A machine-learned model estimated all of the following values to approximate the stated functional; they are not calculations or measurements. Some random noise has been added.

What does ML-r2SCAN+rVV10 give for the relaxed work of separation (cost per unit area of detaching the film, with the impurity on the more favourable face) of an overlayer of Rh(111) on LiNbO3(11-20) (lithium niobate structure) with a sheet density of 8.2e14 Mg atoms per cm² at the buried interface (remark: this method failed a lab check: a work of adhesion's change between two substrates)? 1.76 J/m2.
We consider Au(111) in contact with V-ended SrVO3(001) (cubic perovskite structure) across an interface containing P at 3/4 monolayer coverage (remark: this method has passed no lab check, and failed one on pairs that react), for which the ML-r2SCAN+rVV10 work of separation (relaxed, with the impurity staying on whichever surface gives the lower energy) is 1.02 J/m2.
The table lists the ML-r2SCAN+rVV10 relaxed interfacial work of separation for an interface holding 12.3 C atoms per square nanometre between Na(110) and C54-type TiSi2(001) (remark: this method has passed no lab check, and failed one on pairs that react) as about 1.08 J/m².
For the W(110)/Ti5Si3(10-10) (Mn5Si3 structure) boundary decorated with O at 13.2 atoms per nm² (remark: this method has passed no lab check, and failed one on pairs that react), the relaxed interfacial work of separation at the ML-r2SCAN+rVV10 level of theory is 1.44 J/m2.
For W(110) on La2SiO5(-101) (X1 oxyorthosilicate structure) with 6.9 atoms of Cl per square nanometre between them (remark: not checked against measurements), the ML-r2SCAN work of adhesion (energy per area to part the interface into relaxed surfaces, leaving the impurity where the energy is lower) is about 0.3 J/m².
For a film of Al(111) on Ti-ended aluminium diboride-type TiB2(0001) with P at 2/3 monolayer coverage at the interface (remark: not checked against measurements), the work of separation after relaxation expected from ML-r2SCAN is about 1.5 J/m².
Density functional theory with ML-r2SCAN puts the relaxed work of adhesion for rock salt-type TiN(110) covered first with H at 7.9 atoms per nm² and then with Ir(111) (remark: not checked against measurements) at 2.3 J/m2.
Applied to the Pd(111)/ZrO2(210) (polar orthorhombic hafnia structure) interface with Mg at an areal density of 4.3 nm^-2 (remark: this method failed a lab check: a work of adhesion's change between two substrates), ML-r2SCAN+rVV10 gives the work of adhesion (energy per area to part the interface into relaxed surfaces, leaving the impurity where the energy is lower) as 2.34 J/m2.
[ML-r2SCAN] The relaxed separation energy per unit area for Nb(110) on anti-rutile-type Ti2N(111) with an amount of Zr equivalent to 1/4 ML where the two meet (remark: not checked against measurements) is 2.57 J/m2.
Modelling the Ir(111)/M′-fergusonite-type YTaO4(010) boundary decorated with Al at a dose of 7.5e14 cm^-2 (remark: this method failed a lab check: a work of adhesion's change between two substrates) with ML-r2SCAN+rVV10, one finds that the relaxed separation energy per unit area is about 1.50 J/m².
With ML-r2SCAN, the work of separation (relaxed, with the impurity staying on whichever surface gives the lower energy) for the Ag(111)/anti-rutile-type Ti2N(101) stack with a sheet density of 5.3e14 S atoms per cm² between the layers (remark: not checked against measurements) is about 0.8 J/m2.
For the La(111)/B-ended ZrB2(0001) (aluminium diboride structure) stack with 9.0 atoms/nm² of O between the layers (remark: not checked against measurements), the relaxed work of separation (impurity left on the energetically preferred surface) expected from ML-r2SCAN is about 0.28 J/m².
Method: ML-r2SCAN+rVV10; property: relaxed work of separation; structure: SiO2(101) (α-cristobalite structure) covered first with Zr impurities at 6.1e14 cm⁻² and then with In(101) (remark: this method failed a lab check: a work of adhesion's change between two substrates); value: 0.4 J/m2.
